Machine-learning estimates, not calculations

{"compound": "Al₂O₃", "space_group": "R3̄c, No. 167", "system": "diffusion of interstitial tin, corundum, doubly positive", "method": "ML-predicted r2SCAN", "migration barrier [eV]": 2.51}